glassy In2O3-SnO2-HfO2 (34 mol% SnO2 and 24.1 mol% HfO2, balance In2O3) by ML-r2SCAN+rVV10 (remark: a learned potential made the glass) => density ρ 7.3 g/cc
amorphous As83Sc14Hf3 oxynitride with 33% N by ML-DFT (r2SCAN) (remark: a learned potential made the glass) => formation energy per atom (ΔEf) -1.6 eV per atom
Rb2PbCoO4 (I-4) by ML-r2SCAN+U => average electron effective mass 0.4 m₀
Nd2ZnSi3 (P6/mmm) by ML-DFT (r2SCAN) => modulus of rigidity (G) 67 GPa
Fe3Al2Si4(010)/Co2MnSi(110) junction by ML-r2SCAN+rVV10 (remark: this method failed a lab check) => interfacial work of separation 3.9 J m⁻²
Lu6O12W (R-3), interstitial W by ML-hybrid DFT (HSE06) (remark: further charges may be stable) => (0/+1) thermodynamic transition level above the valence band edge 3.9 eV
Cd0.875Mg0.125Te/Hg0.5Mg0.5Se0.4375Te0.5625 on CdTe(001) by ML-HSE06 with spin–orbit coupling (remark: this method failed a lab check) => barrier height for electrons going from Cd0.875Mg0.125Te to Hg0.5Mg0.5Se0.4375Te0.5625 -0.5 eV
glassy SiO2-B2O3-Ta2O5 (14.6 mol% B2O3 and 12.7 mol% Ta2O5, balance SiO2) by ML-r2SCAN with HSE06's shift (remark: a learned potential made the glass; this method failed a lab check) => estimated optical gap E_opt from Tauc extrapolation 5.5 eV
Al2O5Sn (Cm) by ML-r2SCAN and HSE06 => static dielectric constant κ 9
Pd(001)/molybdenum disilicide-type MoSi2(001) by ML-r2SCAN+rVV10 (remark: this method failed a lab check) => interfacial work of separation 4.7 J m⁻²
glassy Ge12S49Te39 by ML-r2SCAN+rVV10 (remark: a learned potential made the glass) => elastic modulus 17 GPa
P64TiV15 (C2) by ML-hybrid DFT (HSE06) => estimated electronic band gap 0.6 eV